Estimated by a model fitted to DFT

ML-predicted HSE06 gives the Sn–Mo complex (Sn_In–Mo_In) in CuAu-I ordered In₀.₅Ga₀.₅As (P-4m2) (ordered mixed crystal) an E_bind for n-type limit, EF = Ec (positive if bound) of -0.03 eV. surrogate HSE06 gives the N–Be complex (Nᵢ–Be_Ga) in GaN an E_bind for neutral defects (positive if bound) of 3.18 eV. surrogate HSE06 gives As on Hf's site next to interstitial F in monoclinic HfO2 (P21/c) an E_bind for As_Hf⁻ + Fᵢ⁻ ⇌ (As_Hf-Fᵢ)²⁻ (positive if bound) of 0.17 eV. surrogate HSE06 predicts that the K–Sr complex (Kᵢ–Sr_Hf) in ordered Hf₀.₅Zr₀.₅O₂ (Pc) (ordered mixed crystal) has an E_bind for neutral defects (positive if bound) of 4.41 eV. ML-predicted HSE06 gives vanadium incorporated on the Si sublattice next to Nb incorporated on the Si sublattice in 4H-SiC an E_bind for neutral defects (positive if bound) of 0.79 eV. ML-HSE06 gives the Ru–B complex (Ru_Ge–B_Si) in zinc-blende Si₀.₅Ge₀.₅ (ordered mixed crystal) an E_bind for EF = Ev + Eg/2 (positive if bound) of 0.68 eV. ML-estimated HSE06 gives the Ta–Ga complex (Ta_Al–Ga_Al) in θ-Al₂O₃ an E_bind for Ga_Al⁰ + Ta_Al²⁺ ⇌ (Ga_Al-Ta_Al)²⁺ (positive if bound) of 0 eV. ML-HSE06 gives the B–Al complex (B_Zr–Al_Zr) in monoclinic ZrO₂ an E_bind for Al_Zr⁻ + B_Zr⁻ ⇌ (Al_Zr-B_Zr)²⁻ (positive if bound) of 0.33 eV. estimated HSE06 gives K on Zn's site next to W on In's site in InGaZnO4 (P2/m) (an ordered alloy) an E_bind for n-type limit, EF = Ec (positive if bound) of 0.39 eV. ML-HSE06 gives the Zr–O complex (Zr_Si–O_N) in β-Si₃N₄ an E_bind for O_N⁺ + Zr_Si⁰ ⇌ (O_N-Zr_Si)⁺ (positive if bound) of 0.71 eV. surrogate HSE06 gives the Si–Pt complex (Siᵢ–Pt_Si) in Si an E_bind for neutral defects (positive if bound) of 2.51 eV. ML-estimated HSE06 predicts that the Cu–Nb complex (Cuᵢ–Nb_Si) in α-quartz SiO₂ (P3₂21) has an E_bind for Nb_Si⁺ + Cuᵢ⁺ ⇌ (Nb_Si-Cuᵢ)²⁺ (positive if bound) of -0.76 eV.